Approximate values: calculated results with some random noise added.

For monolayer MgI<sub>2</sub> stacked on monolayer WSi<sub>2</sub>N<sub>4</sub> (remark: this method failed a lab check: barrier for holes), the hole barrier from the lower sheet into the upper expected from approximate r2SCAN+rVV10 with HSE06 band edges is about 1.0 eV.
Applied to the complex formed by F at the O position and a missing Be atom (FO–VBe) in wurtzite BeO (P6<sub>3</sub>mc), approximate HSE gives the transition level above valence band (+1/0) as about 1.4 eV.
The short answer is that the approximate r²SCAN migration barrier (in all three dimensions) for vacancy-assisted diffusion of substitutional In on Si sites in Si (Fd-3m, diamond-cubic, singly negative) (remark: In r2SCAN, at the lowest form, the triplet lies only +0.02 eV from the closed shell before it relaxes, and it has a path only in the smaller cell) is 1.90 eV.
With approximate HSE, the transition level below conduction band (-1/-2) for Mg on Zr's site next to Mg on Zr's site in monoclinic ZrO2 (P21/c) (remark: the host may rearrange around Mg_Zr–Mg_Zr(-1)) is 3.8 eV.
We consider vacancy-assisted diffusion of substitutional N on Ge sites in Ge (Fd-3m, diamond-cubic, singly negative) (remark: At the lowest form or the saddle a carrier is only weakly bound, and spreads over much of the supercell), for which the approximate HSE migration barrier (in all three dimensions) is about 2.8 eV.
If approximate r²SCAN is used for Te in place of Ge at the interface of GaAs on Ge(001) (1.55×10¹⁴ per cm²), the resulting segregation energy (from the interior of Ge) is -0.2 eV.
According to approximate r2SCAN+rVV10, the work of separation for face-centered cubic Rh(110) deposited on orthorhombic BeSiN<sub>2</sub>(010) (remark: this method failed a lab check: work of separation) equals 2.49 J/m².
Density functional theory with approximate r²SCAN puts the segregation energy at the deepest site for B solute in Ni at 500 K at -2.0 eV.
Modelling monolayer YOBr stacked on monolayer BN (remark: this method failed a lab check: barrier for holes) with approximate r2SCAN+rVV10 with HSE06 band edges, one finds that the hole barrier from the lower sheet into the upper is 1.83 eV.
The approximate HSE06 with spin–orbit coupling electron barrier from the first layer into the second for the interface of In<sub>x</sub>Al<sub>1−x</sub>As (x = 0.6875) with InAs<sub>1−x</sub>P<sub>x</sub> (x = 0.3125) on InP(001) is about -0.31 eV.
The short answer is that the approximate r²SCAN upper bound on the migration barrier (in all three dimensions) for Au migration by the interstitial mechanism in AlN (P63mc, wurtzite, charge +1) is 0.99 eV.
The approximate r²SCAN number for the free energy of segregation to grain boundaries of Fe solute in Mo at 800 K is about -0.36 eV.
For C substituting for Ge or Si at the Si<sub>0.5</sub>Ge<sub>0.5</sub>/Si(110) heterointerface (2D concentration of 0.6×10¹⁴ atoms per cm²) (remark: the alloy is an ordered stand-in), the segregation energy (from the interior of Si0.5Ge0.5) expected from approximate r²SCAN is -0.08 eV.
Within the approximate HSE approximation, the metastable transition level below conduction band (+3/+2) for the complex formed by N at the P position and a missing P atom (NP–VP) in cubic GaP (remark: N_P–v_P can rearrange into a lower defect) takes the value 1.93 eV.
The approximate r2SCAN (Ansatz, on a learned potential's structure, mesh ang: 32, spin orbit: True) result for the segregation energy per defect of a Σ5(210) grain boundary in iridium with silicon segregated to interstitial site 1 is -0.8 eV.
